Provenance: each value below was estimated by a machine-learned model emulating the named method, and none was calculated or measured. Some random noise has been added.

This section concerns the Nb/SiGe (110) heterointerface hosting the As_Si substitutional defect (remark: an idealized interface), whose segregation energy (negative when the best interface site is more stable than a site inside the semiconductor) in ML-r2SCAN is -1.5 eV.
For the best-site segregation energy for Ga on a host lattice site placed at the Ca5Ge3-on-SiGe (110) interface (remark: an idealized interface), the ML-r2SCAN value is -0.6 eV.
The predicted work of separation (relaxed separated slabs minus the joined interface, per unit area, with the impurity on its preferred side) for an interface holding B at a dose of 9.4e14 cm^-2 between Pt (001) and MgO (110) (remark: this method failed a lab check: a work of adhesion's change between two substrates), using ML-r2SCAN+rVV10, is 2.91 J/m2.
Estimated segregation energy (energy change on moving the dopant from inside the semiconductor to its most stable interface site) for the Zr_i defect located at the Si (001)/HfRu (relaxed from COD 1538250) boundary (remark: an idealized interface) (ML-r2SCAN): about -2.1 eV.
Estimated relaxed separation energy per unit area for an overlayer of CuAu (101) on rock salt-structured TaN (110) with 8.6e14 atoms/cm² of H at the buried interface (remark: this method has passed no lab check, and failed one on pairs that react) (ML-r2SCAN+rVV10): about 1.15 J/m2.
At the ML-HSE06 level, the binding energy (positive means attraction) for neutral pair from neutral constituents for interstitial Sc next to interstitial Zr in diamond cubic Si (Fd-3m) is about 1.65 eV.
Question: For a platinum–arsenic defect pair (Pt_i–As_Se) in zinc-blende ZnSe, what is the binding energy (positive if they attract) (between neutral defects) in ML-HSE06? Answer: about 2.27 eV.
Our ML-HSE06 estimate of the E_bind (neutral pair from neutral constituents, energy released on pairing) for V_La–Pdᵢ in rhombohedral lanthanum aluminium oxide is 6.9 eV.
The overall binding energy that ML-HSE06 assigns to a vacant site bordered by one Sb and one Se in substitutional positions in diamond-cubic germanium (remark: all defects neutral) is 3.9 eV.
